At the ML-r2SCAN+rVV10 level, PtS2 monolayer in contact with CoSi2(111) shows a unrelaxed work of separation of 0.58 J/m².

At the ML-r2SCAN+rVV10 level, ZrS2 monolayer in contact with TiC(100) shows a unrelaxed work of separation of 0.63 J/m².